These notes report only estimates from a machine-learned model of what the named methods would give, not calculations or measurements. Some random noise has been added.

In the ML-r2SCAN+rVV10 description of Ba(110) deposited over 3.8e14 S atoms per square centimetre on rock salt-type TiC(110) (remark: this method has passed no lab check, and failed one on pairs that react), the relaxed separation energy per unit area is 2.1 J/m2.
The ML-r2SCAN functional places the bulk-to-interface segregation energy for N on a host lattice site in the interfacial region of Nb6C5/Si(111) (remark: an idealized interface) at -4.04 eV.
For vanadium at a site normally held by Ge next to substitutional vanadium on the Ge site in SiGe, ML-HSE06 gives the complex binding energy (sum of the two neutral formation energies minus that of the neutral pair) as 0.72 eV.
The ML-HSE06 result for the pair binding energy (energy of the isolated neutral defects minus that of the neutral pair) of the nearest-neighbour configuration of one F atom in place of a host O atom and an empty O lattice site in La2O3 (P-3m1) is about 0.1 eV.
The defect-defect binding energy that ML-HSE06 assigns to the first-neighbour pair formed by Li at a site normally held by Zn and substitutional Zr on the Zn site in zinc-blende ZnS (remark: all defects neutral) is 4.1 eV.
For the Sb(0001)/MnP-type NiSi(011) boundary decorated with 6.0 atoms of H per square nanometre (remark: not checked against measurements), the ML-r2SCAN relaxed separation energy per unit area is 0.2 J/m2.
For the In(101)/FeB-type HfSi(111) junction incorporating O at a coverage of 1.00 ML (remark: not checked against measurements), we find the ML-r2SCAN interfacial work of separation to be 0.44 J/m2.
The entry for In(101) on SrO(001) (rock salt structure) with Al impurities at 4.2e14 cm⁻² where the two meet (remark: not checked against measurements) records the ML-r2SCAN relaxed separation work as 0.9 J/m2.
What does ML-r2SCAN+rVV10 give for the separation energy per unit area (after relaxation, impurity kept on the side that minimizes the energy) of the Ag(001)-on-Ti-ended 211 MAX-type Ti2SC(0001) interface carrying 9.4 atoms of S per square nanometre (remark: this method has passed no lab check, and failed one on pairs that react)? 1.16 J/m².
Based on ML-r2SCAN, the segregation energy (energy change on moving the dopant from inside the semiconductor to its most stable interface site) for the amorphous HfO2/Si(001) interface with As substituting for Si (remark: an idealized interface; a learned potential made the glass) is estimated at about -0.24 eV.
[ML-r2SCAN] The film-substrate work of separation (including relaxation, with the impurity remaining on the surface where it is more stable) for the CuAu(101)-on-MoB(112) (α-MoB structure) interface carrying 0.42 ML of F (remark: not checked against measurements) is about 0.5 J/m2.
If you need the pair binding energy for the nearest-neighbour pair of a vacancy on the Cd sublattice and substitutional S on the Te site in zinc-blende CdTe (remark: all defects neutral), ML-HSE06 gives -0.2 eV.
